Surrogate-model predictions

{"formula": "P6₃/mmc Ti₃AlC₂(0001) on top of I4/mmm Y₂BiO₂(001)", "xc": "ML-predicted r²SCAN+rVV10", "work of separation [J/m²]": 3.3}
{"formula": "I4/mcm CuAl₂(211) on top of R-3m KTbS₂(10-14)", "xc": "ML-predicted r²SCAN+rVV10", "remark": "this method failed a lab check: work of separation", "work of separation [J/m²]": 0.9}
{"formula": "Pnnm FeP2(101) on I41/a SrWO4(001)", "xc": "ML-predicted r²SCAN+rVV10", "work of separation [J/m²]": 0.7}
{"formula": "P4/mmm TiAl(101) on Fm-3m ScS(100)", "xc": "ML-predicted r²SCAN+rVV10", "work of separation [J/m²]": 1.6}
{"formula": "P6₃/mmc Hf₂S(10-10) on top of Fm-3m SnTe(100)", "xc": "ML-predicted r²SCAN+rVV10", "remark": "this method failed a lab check: work of separation", "work of separation [J/m²]": 1.5}
{"formula": "P6₃/mmc CuS(0001) on top of P6₃/mmc PtSn(10-10)", "xc": "ML-predicted r²SCAN+rVV10", "work of separation [J/m²]": 1.2}
{"formula": "Fm-3m SrS(100) on top of C2/m BaBiO₃(10-1)", "xc": "ML-predicted r²SCAN+rVV10", "work of separation [J/m²]": 0.8}
{"formula": "La(001)/OsO₂(101) (rutile structure)", "xc": "ML-predicted r²SCAN+rVV10", "remark": "this method has passed no lab check, and failed one on pairs that react", "work of separation [J/m²]": 4}
{"formula": "I-4 Ni₃P(110) on top of Ibam SiSe₂(010)", "xc": "ML-predicted r²SCAN+rVV10", "remark": "this method failed a lab check: work of separation", "work of separation [J/m²]": 0.7}
{"formula": "P2₁ HfZrO₄(001) [ferroelectric hafnia (100)] on top of Fm-3m Rb₂TeCl₆(100)", "xc": "ML-predicted r²SCAN+rVV10", "work of separation [J/m²]": 0.4}
{"formula": "P6₃/mmc Hf₃Al₃C₅(0001) on top of I4₁/amd LuPO₄(100)", "xc": "ML-predicted r²SCAN+rVV10", "remark": "this method failed a lab check: work of separation", "work of separation [J/m²]": 1.7}
{"formula": "P4/mmm TaRu(101) on top of F-43m BeTe(110)", "xc": "ML-predicted r²SCAN+rVV10", "remark": "this method failed a lab check: work of separation", "work of separation [J/m²]": 1.7}
{"formula": "R-3m CuCrO₂(01-12) on top of I4/mmm Ba₂SnO₄(001)", "xc": "ML-predicted r²SCAN+rVV10", "work of separation [J/m²]": 0.9}
{"formula": "P6₃/mmc PtSn(10-10) on top of Pnma Cr₃C₂(100)", "xc": "ML-predicted r²SCAN+rVV10", "work of separation [J/m²]": 2.7}
{"formula": "I4/mmm MoSi2(001) on Pnma Sr3GeO(010)", "xc": "ML-predicted r²SCAN+rVV10", "remark": "this method failed a lab check: work of separation", "work of separation [J/m²]": 1.8}
{"formula": "Pm-3m LaZn(111) on top of P6₄22 TaSi₂(0001)", "xc": "ML-predicted r²SCAN+rVV10", "work of separation [J/m²]": 2.7}
{"formula": "Pnma BaCu2S2(101) on P-3m1 CaZn2As2(0001)", "xc": "ML-predicted r²SCAN+rVV10", "work of separation [J/m²]": 0.8}
{"formula": "Im-3m K(111) on top of P6₃/mmc Hf(10-11)", "xc": "ML-predicted r²SCAN+rVV10", "work of separation [J/m²]": 0.9}
{"formula": "Fm-3m Pt(111) on top of Fm-3m K₂SiF₆(111)", "xc": "ML-predicted r²SCAN+rVV10", "remark": "this method failed a lab check: work of separation", "work of separation [J/m²]": 0.4}
{"formula": "P21/m HfS3(001) on P21/m HfSe3(10-1)", "xc": "ML-predicted r²SCAN+rVV10", "work of separation [J/m²]": 0.3}
{"formula": "P4/mbm YB₄(110) on top of P-3m1 SnSe₂(0001)", "xc": "ML-predicted r²SCAN+rVV10", "remark": "this method failed a lab check: work of separation", "work of separation [J/m²]": 2.7}
{"formula": "Imma BaAg₂(011) on top of Pm-3m LaMg(110)", "xc": "ML-predicted r²SCAN+rVV10", "work of separation [J/m²]": 1.3}
{"formula": "P4/mcc TaTe4(100) on P-3m1 Pr2O3(0001)", "xc": "ML-predicted r²SCAN+rVV10", "remark": "this method failed a lab check: work of separation", "work of separation [J/m²]": 0.6}
{"formula": "P63/mmc Pr(0001) on Im-3m Nb(110)", "xc": "ML-predicted r²SCAN+rVV10", "work of separation [J/m²]": 2.8}